Approximate values from a learned model

ML-r2SCAN run on Pu3Zn2SeF13 [Cm] (remark: without LO-TO splitting) finished: highest-frequency Γ mode without LO–TO splitting = 490 1/cm
ML-r2SCAN run on Au2PdGa3 [P4/nmm, #129], (001) surface plane finished: workfunction = 4.6 eV
ML-r2SCAN+rVV10 run on rhombohedral silver antimony telluride, neutral Vac_{Sb} center, Sb-rich chemical potentials finished: formation energy = 0.4 eV
ML-r2SCAN+rVV10 with HSE06 band edges run on Cu2ZnSnSe4(100)/Ba2ZnN2(110) junction, fit 2 finished: hole barrier from Cu2ZnSnSe4 into Ba2ZnN2 = 0.1 eV
ML-r2SCAN+rVV10 run on orthorhombic yttrium indium oxide finished: G = 67 GPa
ML-r2SCAN run on Ta2Ni on β-Ga2O3(010) finished: interface energy per unit area = 0.4 J/m^2
ML-r2SCAN+rVV10 run on amorphous SiB:H (57 at.% Si, 28 at.% B and 15 at.% H, mass density 2.191 g cm⁻³) (remark: a learned potential made the glass) finished: formation energy E_f = 0.3 eV atom⁻¹
ML-r2SCAN run on amorphous Hf19Ti7.7Te6.7O66.7 (remark: a learned potential made the glass) finished: DC dielectric constant = 20
ML-r2SCAN run on amorphous In14.3Sn11.3Ga8.3Al3.8O62.3 (remark: a learned potential made the glass) finished: DC dielectric constant = 14
ML-r2SCAN run on CuSn [P6_3/mmc, #194], (10-11) surface plane finished: workfunction = 4.4 eV
ML-r2SCAN with HSE06 band edges run on Ti4P3 contact to Si(110) (remark: this method failed a lab check) finished: n-type barrier height = 0.4 eV
ML-r2SCAN+rVV10 with HSE06 band edges run on W(110)–Ti-terminated CaTiO3(010) (orthorhombic perovskite type) interface finished: n-type barrier height = 0.3 eV
ML-r2SCAN run on amorphous Ni56C35H9 at 2.571 g/cm³ (remark: a learned potential made the glass) finished: DC dielectric constant = 15
ML-r2SCAN run on LiSb [P2_1/c, #14] finished: average lattice thermal conductivity κL at 300 K without isotope scattering (Boltzmann transport equation, r2SCAN) = 1.1 W m-1 K-1
ML-HSE06 with spin–orbit coupling run on Ge0.96875Si0.03125/Ge0.78125Si0.21875 (substrate: Si(110)) (remark: this method failed a lab check) finished: hole barrier from Si0.03125Ge0.96875 into Si0.21875Ge0.78125 = 0.2 eV
an ML model of a dielectric-dependent hybrid with spin–orbit coupling run on β-Ga1.25Al0.75O3/β-Ga0.5Al1.5O3 (substrate: β-ScGaS3(001)) (remark: this method failed a lab check) finished: hole barrier from β-Al0.75Ga1.25O3 into β-Al1.5Ga0.5O3 = 0.2 eV